Estimated by a model fitted to DFT

formula, symmetry, case, functional, remark, result
diamond cubic Si, Fd-3m, interstitial F next to interstitial Si, ML-DFT-HSE06, -, "binding energy Eb (neutral pair from neutral constituents, energy cost of separating the pair) 2.1 eV"
alpha-quartz SiO2, P3221, S on O's site next to Zn on Si's site, ML-estimated DFT-HSE06, shallow levels aren't counted, ε(0/-1) − Ev 3.44 eV
anatase (titanium(IV) oxide), -, P–Cu defect pair (P_Ti–Cu_i), ML-DFT-HSE06, -, "binding energy Eb (neutral pair from neutral constituents, energy cost of separating the pair) 0.77 eV"
4H-carborundum, -, "Co interstitial migration, q=-1", ML-DFT-HSE06, -, migration barrier 1.95 eV
o-hafnium(IV) oxide, Pca21, Y–Cu defect pair (Y_Hf–Cu_i), surrogate DFT-HSE06, -, "binding energy Eb ((Y_Hf-Cu_i)⁻⁴ from Y_Hf⁻¹ + Cu_i⁻³, energy cost of separating the pair) 0 eV"
m-zirconium(IV) oxide, -, W–H defect pair (W_Zr–H_i), ML-DFT-HSE06, shallow levels aren't counted, ε(0/-1) − Ev 4.4 eV
wurtzite AlN, P63mc, interstitial C next to interstitial N, ML-estimated DFT-HSE06, -, "binding energy Eb ((C_i-N_i)⁰ from C_i⁰ + N_i⁰, energy cost of separating the pair) 2.58 eV"
zinc-blende SiGe, F-43m, "S–Cu defect pair (S_Si–Cu_i), long-range-ordered alloy", ML-DFT-HSE06, -, "binding energy Eb ((S_Si-Cu_i)⁻¹ from S_Si⁰ + Cu_i⁻¹, energy cost of separating the pair) 0.8 eV"
fcc metallic silver, -, diffusion of the Zn_Ag-Va_Ag complex, surrogate DFT-r2SCAN, -, migration barrier 0.58 eV
rhombohedral perovskite lanthanum aluminium oxide, -, C–vacancy defect pair (CLa–VLa), ML-estimated DFT-HSE06, shallow levels aren't counted, ε(0/-1) − Ev 0.8 eV
beta-trisilicon tetranitride, -, interstitial Mn neighboring interstitial vanadium, ML-estimated DFT-HSE06, shallow levels aren't counted, Ec − ε(+2/+1) 3.31 eV
zinc-blende ZnSe, -, "diffusion of the As_Se-Va_Se complex, q=+3", ML-predicted DFT-r2SCAN, -, migration barrier 1.53 eV
bixbyite diindium trioxide, -, Ge–Na defect pair (Ge_In–Na_i), surrogate DFT-HSE06, -, "binding energy Eb ((Ge_In-Na_i)⁺² from Ge_In⁺¹ + Na_i⁺¹, energy cost of separating the pair) -0.17 eV"
θ-aluminum(III) oxide, -, "Re interstitial migration, q=+2", ML-estimated DFT-r2SCAN, -, migration barrier 1.16 eV
wurtzite gallium mononitride, P63mc, Mn–Y defect pair (MnGa–YGa), ML-DFT-HSE06, shallow levels aren't counted, ε(0/-1) − Ev 1.76 eV
hafnium zirconate, Pc, "Ca–Ti defect pair (CaZr–TiHf), long-range-ordered alloy", estimated DFT-HSE06, -, "binding energy Eb ((Ca_Zr-Ti_Hf)⁻⁴ from Ca_Zr⁻² + Ti_Hf⁻², energy cost of separating the pair) -0.54 eV"